Subject: intermetallic Pd<sub>9</sub>Pt<sub>31</sub> ML-estimated volume per atom
Hi, the value is 14.08 Å³.

The ML-estimated energy gap of TiTlSe<sub>1.75</sub>S<sub>0.25</sub> takes the value 0.44 eV.